Estimates for ideal, clean interfaces

## cubic Ca(111)/cubic TaN(100)
surrogate r²SCAN+rVV10 results
separation work: 1.46 J/m²

## I4/mmm TaNi2(112) on I-42d AgInTe2(001)
surrogate r²SCAN+rVV10 results
remark: this method failed a lab check: work of separation
separation work: 2.91 J/m²

## rhombohedral RbSmO2(10-14)/cubic GaAs(111)A
surrogate r²SCAN+rVV10 results
separation work: 0.87 J/m²

## Fd-3m Ti2C(100) on Fd-3m Pd13Te3(100)
surrogate r²SCAN+rVV10 results
separation work: 4.23 J/m²

## trigonal BeF2(10-11)/cubic InSb(110)
surrogate r²SCAN+rVV10 results
separation work: 0.54 J/m²

## cubic ZnTe(100)/tetragonal InGaAs2(001) [zincblende (100)]
surrogate r²SCAN+rVV10 results
separation work: 1.09 J/m²

## tetragonal Nb4O5(100)/cubic ZrO2(111)
surrogate r²SCAN+rVV10 results
remark: this method failed a lab check: work of separation
separation work: 1.75 J/m²

## P6/mmm ZrB2(10-11) on P213 PtAl(100)
surrogate r²SCAN+rVV10 results
separation work: 3.03 J/m²

## cubic ZrC(100)/orthorhombic Cu3Al(001)
surrogate r²SCAN+rVV10 results
separation work: 2.07 J/m²

## TiSi2(010) (Cmcm)/orthorhombic HfSi(210)
surrogate r²SCAN+rVV10 results
separation work: 3.13 J/m²

## monoclinic TaTe2(20-1)/monoclinic NbTe2(20-1)
surrogate r²SCAN+rVV10 results
separation work: 0.43 J/m²

## tetragonal IrO2(100)/hexagonal VP(10-10)
surrogate r²SCAN+rVV10 results
separation work: 3.35 J/m²

## cubic YPd3(111)/cubic Cu(111)
surrogate r²SCAN+rVV10 results
separation work: 3.1 J/m²

## CrB-structured YSi(111) covered by Al3Sc(111)
surrogate r²SCAN+rVV10 results
remark: this method has passed no lab check, and failed one on pairs that react
ideal work of separation (W_sep): 1.99 J/m²

## orthorhombic MoP2(010)/cubic ScS(100)
surrogate r²SCAN+rVV10 results
separation work: 1.48 J/m²

## cubic TiNiSn(110)/cubic PtP2(110)
surrogate r²SCAN+rVV10 results
separation work: 3.35 J/m²

## hexagonal Pr(0001)/cubic Nb3Sn(111)
surrogate r²SCAN+rVV10 results
separation work: 2.7 J/m²

## tetragonal In(001)/SiO2(100) (P41212)
surrogate r²SCAN+rVV10 results
remark: this method failed a lab check: work of separation
separation work: 1.63 J/m²

## monoclinic In6S7(101)/tetragonal NdOCl(001)
surrogate r²SCAN+rVV10 results
separation work: 0.33 J/m²

## Pnma ZrPtGe(001) on P42/mnm SnO2(110)
surrogate r²SCAN+rVV10 results
remark: this method failed a lab check: work of separation
separation work: 2.04 J/m²

## Pbam Y4C5(110) on P-3m1 AgScSe2(10-10)
surrogate r²SCAN+rVV10 results
remark: this method failed a lab check: work of separation
separation work: 1.45 J/m²

## hexagonal Ho(0001)/tetragonal IrO2(101)
surrogate r²SCAN+rVV10 results
separation work: 5.92 J/m²

## monoclinic Pt3Si(10-1)/rhombohedral Bi(01-12)
surrogate r²SCAN+rVV10 results
separation work: 1.72 J/m²

## cubic ThSe(100)/monoclinic AlNbO4(001)
surrogate r²SCAN+rVV10 results
remark: this method failed a lab check: work of separation
separation work: 0.87 J/m²

## Ti-terminated aluminium diboride-structured TiB2(0001) covered by Pt(111)
surrogate r²SCAN+rVV10 results
remark: this method has passed no lab check, and failed one on pairs that react
ideal work of separation (W_sep): 6.38 J/m²

## orthorhombic AuSn4(110)/tetragonal Ba2Nb5O9(001)
surrogate r²SCAN+rVV10 results
separation work: 0.94 J/m²

## rhenium trioxide-structured ReO3(110) covered by Ag(111)
surrogate r²SCAN+rVV10 results
remark: this method has passed no lab check, and failed one on pairs that react
ideal work of separation (W_sep): 0.67 J/m²

## hexagonal Pt2B(0001)/cubic MgS(100)
surrogate r²SCAN+rVV10 results
remark: this method failed a lab check: work of separation
separation work: 1.35 J/m²

## cubic Co2FeAl(100)/cubic Fe3Si(100)
surrogate r²SCAN+rVV10 results
separation work: 5.79 J/m²

## cubic Cu3Au(100)/tetragonal Nb5Ge3(110)
surrogate r²SCAN+rVV10 results
separation work: 3.63 J/m²

## Immm Na2PtO2(011) on I41/amd ZrSiO4(110)
surrogate r²SCAN+rVV10 results
separation work: 0.61 J/m²

## P63/mmc Zn(0001) on Fm-3m ZrB12(111)
surrogate r²SCAN+rVV10 results
separation work: 2.43 J/m²